a-SiBAlZrON (19.2 at.% Si, 8.2 at.% B, 7.8 at.% Al, 5.7 at.% Zr, 29.5 at.% O and 29.5 at.% N) by ML-r²SCAN with HSE06's shift (remark: a learned potential made the glass; this method failed a lab check) => predicted E$_{Tauc}$ 3.83 eV
a-Se-Te-In (26 at.% Te and 16 at.% In, balance Se) by ML-r²SCAN with HSE06's shift (remark: a learned potential made the glass; this method failed a lab check) => predicted E$_{Tauc}$ 0.90 eV
a-Se-Ge-Sb-Ag (30 at.% Ge, 20 at.% Sb and 16 at.% Ag, balance Se) by ML-r²SCAN with HSE06's shift (remark: a learned potential made the glass; this method failed a lab check) => predicted E$_{Tauc}$ 0.35 eV
a-Se-Mg (13 at.% Mg, balance Se) by ML-r²SCAN with HSE06's shift (remark: a learned potential made the glass; this method failed a lab check) => predicted E$_{Tauc}$ 1.53 eV
a-Ge-Se-Te-Si (28 at.% Se, 17 at.% Te and 9 at.% Si, balance Ge) by ML-r²SCAN with HSE06's shift (remark: a learned potential made the glass; this method failed a lab check) => predicted E$_{Tauc}$ 0.65 eV
a-Se-As-Ge (24 at.% As and 14 at.% Ge, balance Se) by ML-r²SCAN with HSE06's shift (remark: a learned potential made the glass; this method failed a lab check) => predicted E$_{Tauc}$ 1.69 eV
amorphous Ge43Te34Se23 by ML-r²SCAN with HSE06's shift (remark: a learned potential made the glass; this method failed a lab check) => predicted E$_{Tauc}$ 0.57 eV
amorphous Ge38Ga38Co24 oxide by ML-r²SCAN with HSE06's shift (remark: a learned potential made the glass; this method failed a lab check) => predicted E$_{Tauc}$ 3.88 eV
amorphous Cu96Ta4 oxide by ML-r²SCAN with HSE06's shift (remark: a learned potential made the glass; this method failed a lab check) => predicted E$_{Tauc}$ 3.24 eV
amorphous Si68Nb32 oxynitride with 47% N by ML-r²SCAN with HSE06's shift (remark: a learned potential made the glass; this method failed a lab check) => predicted E$_{Tauc}$ 3.34 eV
amorphous Zr38Si26Ni21Hf15 oxide by ML-r²SCAN with HSE06's shift (remark: a learned potential made the glass; this method failed a lab check) => predicted E$_{Tauc}$ 5.12 eV
a-AlHfON (27.2 at.% Al, 12.2 at.% Hf, 50.8 at.% O and 9.7 at.% N) by ML-r²SCAN with HSE06's shift (remark: a learned potential made the glass; this method failed a lab check) => predicted E$_{Tauc}$ 4.68 eV
a-Te-Se-Ge (26 at.% Se and 9 at.% Ge, balance Te) by ML-r²SCAN with HSE06's shift (remark: a learned potential made the glass; this method failed a lab check) => predicted E$_{Tauc}$ 0.69 eV
amorphous aluminum silicon yttrium oxide (Si/(Al+Si+Y) = 0.36, Y/(Al+Si+Y) = 0.12) by ML-r²SCAN with HSE06's shift (remark: a learned potential made the glass; this method failed a lab check) => predicted E$_{Tauc}$ 6.30 eV
amorphous yttrium tantalum hafnium oxide (Ta/(Y+Ta+Hf) = 0.33, Hf/(Y+Ta+Hf) = 0.27) by ML-r²SCAN with HSE06's shift (remark: a learned potential made the glass; this method failed a lab check) => predicted E$_{Tauc}$ 5.02 eV
a-HfSiON (26.5 at.% Hf, 11.9 at.% Si, 30.8 at.% O and 30.8 at.% N) by ML-r²SCAN with HSE06's shift (remark: a learned potential made the glass; this method failed a lab check) => predicted E$_{Tauc}$ 3.60 eV
a-SiBZrON (34.8 at.% Si, 4.2 at.% B, 2.9 at.% Zr, 10.4 at.% O and 47.6 at.% N) by ML-r²SCAN with HSE06's shift (remark: a learned potential made the glass; this method failed a lab check) => predicted E$_{Tauc}$ 3.67 eV
a-S-Se-In-As (24 at.% Se, 21 at.% In and 19 at.% As, balance S) by ML-r²SCAN with HSE06's shift (remark: a learned potential made the glass; this method failed a lab check) => predicted E$_{Tauc}$ 1.75 eV
amorphous P oxynitride with 72% N by ML-r²SCAN with HSE06's shift (remark: a learned potential made the glass; this method failed a lab check) => predicted E$_{Tauc}$ 5.19 eV
amorphous Ta82Hf12Nb6 oxide by ML-r²SCAN with HSE06's shift (remark: a learned potential made the glass; this method failed a lab check) => predicted E$_{Tauc}$ 4.60 eV
amorphous Mg82Fe18 oxide by ML-r²SCAN with HSE06's shift (remark: a learned potential made the glass; this method failed a lab check) => predicted E$_{Tauc}$ 4.04 eV
amorphous aluminum silicon boron oxide (Si/(Al+Si+B) = 0.25, B/(Al+Si+B) = 0.22) by ML-r²SCAN with HSE06's shift (remark: a learned potential made the glass; this method failed a lab check) => predicted E$_{Tauc}$ 6.43 eV
amorphous Ge58Ti24Y18 oxynitride with 33% N by ML-r²SCAN with HSE06's shift (remark: a learned potential made the glass; this method failed a lab check) => predicted E$_{Tauc}$ 3.41 eV
a-AlTiHfON (16.5 at.% Al, 13.9 at.% Ti, 7.1 at.% Hf, 54.4 at.% O and 8.1 at.% N) by ML-r²SCAN with HSE06's shift (remark: a learned potential made the glass; this method failed a lab check) => predicted E$_{Tauc}$ 3.79 eV